Estimates for ideal, clean interfaces

ML-r2SCAN+rVV10 predicts that YF3(010) on top of KNO3(11-20) has an ideal work of separation of 0.4 J m⁻².

ML-r2SCAN+rVV10 predicts that Fe(110) on top of Pt3Ge2(001) has an ideal work of separation of 3.03 J m⁻².

ML-r2SCAN+rVV10 gives InBi(001) on top of BAsO4(100) (remark: this method failed a lab check: work of separation) an ideal work of separation of 0.29 J m⁻².

ML-r2SCAN+rVV10 gives MnGa(001) on top of CaPtO3(010) (remark: this method failed a lab check: work of separation) an ideal work of separation of 4.43 J m⁻².

ML-r2SCAN+rVV10 predicts that Co2MnSn(110) on top of BaSnO3(110) (remark: this method failed a lab check: work of separation) has an ideal work of separation of 2.22 J m⁻².

ML-r2SCAN+rVV10 gives P42/mnm FeGa3(101) on Cmcm NaAlF4(010) an ideal work of separation of 0.33 J m⁻².

ML-r2SCAN+rVV10 gives CdTe(100) on top of BaAgP(10-10) an ideal work of separation of 0.78 J m⁻².

ML-r2SCAN+rVV10 predicts that Pnma CaMnO3(010) on F-43m BeSe(100) has an ideal work of separation of 2.13 J m⁻².

ML-r2SCAN+rVV10 gives Fm-3m ThGe(100) on Fm-3m BaO(100) (remark: this method failed a lab check: work of separation) an ideal work of separation of 1.06 J m⁻².

ML-r2SCAN+rVV10 predicts that Cmc21 WP2(021) on P63mc Ru7B3(10-10) has an ideal work of separation of 4.25 J m⁻².

ML-r2SCAN+rVV10 gives P42/mnm SnO2(100) on Cmc21 Ag2GeS3(100) an ideal work of separation of 0.3 J m⁻².

ML-r2SCAN+rVV10 gives Im-3m Ta(100) on P21/c HfO2(111) (remark: this method failed a lab check: work of separation) an ideal work of separation of 2 J m⁻².

ML-r2SCAN+rVV10 predicts that CdAs2O6(10-10) on top of SiO2(001) [I-42d] has an ideal work of separation of 2.82 J m⁻².

ML-r2SCAN+rVV10 predicts that RuO2(100) on top of BaAg2(112) has an ideal work of separation of 2.37 J m⁻².

ML-r2SCAN+rVV10 gives Ta2Se3(10-1) on top of NaYS2(0001) (remark: this method failed a lab check: work of separation) an ideal work of separation of 0.3 J m⁻².

ML-r2SCAN+rVV10 gives MoSe2(0001) on top of Al5C3N(0001) an ideal work of separation of 0.6 J m⁻².

ML-r2SCAN+rVV10 predicts that P63/mmc ZrNi3(0001) on Pnnm InS(010) (remark: this method failed a lab check: work of separation) has an ideal work of separation of 2.49 J m⁻².

ML-r2SCAN+rVV10 gives P-3m1 Ta2C(10-10) on Pbcn W2C(010) an ideal work of separation of 5.79 J m⁻².

ML-r2SCAN+rVV10 gives Co2MnSi(110) on top of FeSe2(010) (remark: this method failed a lab check: work of separation) an ideal work of separation of 1.9 J m⁻².

ML-r2SCAN+rVV10 predicts that LaCuO3(01-12) on top of ThOS(001) (remark: this method failed a lab check: work of separation) has an ideal work of separation of 1.75 J m⁻².

ML-r2SCAN+rVV10 gives Fm-3m LaSe(100) on P-3m1 Ag2F(01-11) an ideal work of separation of 2.17 J m⁻².

ML-r2SCAN+rVV10 gives ZnAl2Se4(100) on top of LiF(100) an ideal work of separation of 0.13 J m⁻².

ML-r2SCAN+rVV10 predicts that IrO2(110) on top of PbClF(001) (remark: this method failed a lab check: work of separation) has an ideal work of separation of 0.84 J m⁻².

ML-r2SCAN+rVV10 predicts that Be(0001) on BaO-ended BaZrO3(001) (cubic perovskite structure) (remark: this method failed a lab check: a work of adhesion's change between two substrates) has an ideal work of separation of 0.88 J m⁻².

ML-r2SCAN+rVV10 gives PdGe(111) on top of SrPd5(10-10) an ideal work of separation of 3.49 J m⁻².

ML-r2SCAN+rVV10 predicts that Ag(110) on top of tetragonal PbTiO3(210) (remark: this method failed a lab check: work of separation) has an ideal work of separation of 0.98 J m⁻².

ML-r2SCAN+rVV10 gives YPt3(100) on top of CaNb2O4(100) (remark: this method failed a lab check: work of separation) an ideal work of separation of 2.32 J m⁻².

ML-r2SCAN+rVV10 gives FeCo(110) on top of HfN(100) an ideal work of separation of 3.1 J m⁻².

ML-r2SCAN+rVV10 gives NbP(001) on top of InBr(010) (remark: this method failed a lab check: work of separation) an ideal work of separation of 1.66 J m⁻².

ML-r2SCAN+rVV10 gives IrO2(110) on top of HoRh(110) an ideal work of separation of 3.97 J m⁻².

ML-r2SCAN+rVV10 gives Os(10-11) on top of Ni2B(110) an ideal work of separation of 5.06 J m⁻².

ML-r2SCAN+rVV10 predicts that HfMo2(111) on top of CoSn(20-21) has an ideal work of separation of 4 J m⁻².